Surrogate-model predictions

Pm-3m NbO(100) on I-42d AgGaS2(101); ML-r²SCAN+rVV10 (remark: this method failed a lab check: work of separation); work of separation: 1.99 J/m²
cubic Fe(100)/tetragonal Na₂HgO₂(001) interface; ML-r²SCAN+rVV10 (remark: this method failed a lab check: work of separation); work of separation: 1.25 J/m²